ML estimates for possibly hypothetical materials (not calculations)

## BiIn2O2(10-12) surface (#194)
ML-PBEsol results
work function φ: 4.27 eV

## Nb6Mn5Si(011) surface (#59)
ML-r2SCAN results
work function φ: 3.96 eV